Machine-learning estimates, not calculations

I-43m Pd16S7(110) on Fd-3m HfMo2(110) was studied in ML-predicted r2SCAN+rVV10, where its work of interfacial separation equals 4.6 J/m^2.